Surrogate-model predictions

Crystal, Theory, Remark, Work of separation [J/m²]
Cmcm InVO4(010) on Fm-3m K2PtCl6(111), ML-r2SCAN+rVV10, -, 0.42
CaSO4(001) on a cubic HfO2(111) substrate, ML-r2SCAN+rVV10, -, 0.79
CrB4(100) on a BaI2(101) substrate, ML-r2SCAN+rVV10, this method failed a lab check: work of separation, 1.32
InS(010) on a CsF(110) substrate, ML-r2SCAN+rVV10, -, 0.23
TaNi2(001) on a Cu(111) substrate, ML-r2SCAN+rVV10, -, 3.83
Cs2O(0001) on a Ca3BN3(110) substrate, ML-r2SCAN+rVV10, -, 0.25
Rh2P(110) on a NaI(110) substrate, ML-r2SCAN+rVV10, this method failed a lab check: work of separation, 0.65
CuSe2(101) on a TiSi(001) substrate, ML-r2SCAN+rVV10, -, 1.87
Ca3VN3(001) on a RbHoO2(10-11) substrate, ML-r2SCAN+rVV10, -, 1.1
HoHg(110) on an YZn(110) substrate, ML-r2SCAN+rVV10, -, 2.42
PaN(100) on a Cu(111) substrate, ML-r2SCAN+rVV10, -, 2.29
Cu15Si4(100) on a BaSe(100) substrate, ML-r2SCAN+rVV10, this method failed a lab check: work of separation, 0.98